Surrogate-model predictions

Within surrogate r²SCAN+rVV10, Pnma Ru4Si3(001) on I4/mcm Zr2Si(101) is found to have an ideal work of separation (W_sep) of 4.11 J/m2. CaGe2O5(010) covered by Ti3SiC2(0001) was studied in surrogate r²SCAN+rVV10 (remark: this method failed a lab check: work of separation), where its ideal work of separation (W_sep) equals 2.66 J/m2. ZnO2H2(101) covered by FeNi3(100) was studied in surrogate r²SCAN+rVV10 (remark: this method failed a lab check: work of separation), where its ideal work of separation (W_sep) equals 0.92 J/m2. CaTiO3(100) covered by TaAs(001) was studied in surrogate r²SCAN+rVV10 (remark: this method failed a lab check: work of separation), where its ideal work of separation (W_sep) equals 1.61 J/m2. Sr3P2O8(01-12) covered by CoPt(100) was studied in surrogate r²SCAN+rVV10 (remark: this method failed a lab check: work of separation), where its ideal work of separation (W_sep) equals 0.81 J/m2. PbSe(100) covered by TmN(100) was studied in surrogate r²SCAN+rVV10, where its ideal work of separation (W_sep) equals 0.67 J/m2. Within surrogate r²SCAN+rVV10, MgSe2(110) covered by Fe4N(110) (remark: this method failed a lab check: work of separation) is found to have an ideal work of separation (W_sep) of 2.79 J/m2. Fm-3m KCl(110) on F-43m GaP(110) was studied in surrogate r²SCAN+rVV10, where its ideal work of separation (W_sep) equals 0.3 J/m2. Within surrogate r²SCAN+rVV10, YNiBi(110) covered by ZrB2(10-11) (remark: this method failed a lab check: work of separation) is found to have an ideal work of separation (W_sep) of 2.32 J/m2. VP(10-10) covered by TbTe(100) was studied in surrogate r²SCAN+rVV10, where its ideal work of separation (W_sep) equals 1.34 J/m2. Ga2Te5(121) covered by Ba2ZnN2(001) was studied in surrogate r²SCAN+rVV10, where its ideal work of separation (W_sep) equals 0.84 J/m2. CuInTe2(001) covered by AgI(110) was studied in surrogate r²SCAN+rVV10, where its ideal work of separation (W_sep) equals 0.21 J/m2. Within surrogate r²SCAN+rVV10, NaYS2(10-14) covered by RhSi(110) (remark: this method failed a lab check: work of separation) is found to have an ideal work of separation (W_sep) of 0.75 J/m2. Within surrogate r²SCAN+rVV10, NiSb(0001) covered by HfMo2(111) is found to have an ideal work of separation (W_sep) of 4.26 J/m2. Within surrogate r²SCAN+rVV10, Na(110) on Al-ended Ti3AlC2(0001) (312 MAX structure) (remark: this method has passed no lab check, and failed one on pairs that react) is found to have a separation work of 1.04 J/m2. Within surrogate r²SCAN+rVV10, Im-3m V(111) on R-3c Al2O3(0001) (remark: this method failed a lab check: work of separation) is found to have an ideal work of separation (W_sep) of 2.44 J/m2. Fm-3m NaH(100) on I-4 BPO4(100) was studied in surrogate r²SCAN+rVV10, where its ideal work of separation (W_sep) equals 0.55 J/m2. Within surrogate r²SCAN+rVV10, Rh(110) covered by YRh2(110) is found to have an ideal work of separation (W_sep) of 4.89 J/m2. a film of Zn(0001) on α-MoB-structured WB(110) was studied in surrogate r²SCAN+rVV10 (remark: this method has passed no lab check, and failed one on pairs that react), where its separation work equals 2.14 J/m2. Within surrogate r²SCAN+rVV10, P63/mmc NiSb(0001) on Pm-3m YPt3(111) is found to have an ideal work of separation (W_sep) of 3.29 J/m2. Within surrogate r²SCAN+rVV10, InGaN2(100) [wurtzite (11-20)] covered by AlB2(10-11) (remark: this method failed a lab check: work of separation) is found to have an ideal work of separation (W_sep) of 2.38 J/m2. Fm-3m ZrO2(111) on P-1 HfZrO4(001) [baddeleyite (001)] was studied in surrogate r²SCAN+rVV10, where its ideal work of separation (W_sep) equals 1.75 J/m2. Within surrogate r²SCAN+rVV10, Fm-3m Pt(110) on P-6m2 ZrTe(10-10) is found to have an ideal work of separation (W_sep) of 2.32 J/m2. Within surrogate r²SCAN+rVV10, TiSi2(111) [Fddd] covered by Au(100) is found to have an ideal work of separation (W_sep) of 2.39 J/m2.